Rough figures, taken from calculations and perturbed at random

Calculations on a single N atom replacing O immediately neighbouring the N_O substitutional defect in o-HfO2 (space group Pca21) with approximate HSE06 yield a charge-neutral pair binding energy of 1.44 eV.